Crystal	Functional	Remark	Work of separation per unit area [J/m2]
ThIr5(10-10)/GaAs(110) junction	ML-r²SCAN+rVV10	this method failed a lab check	2.47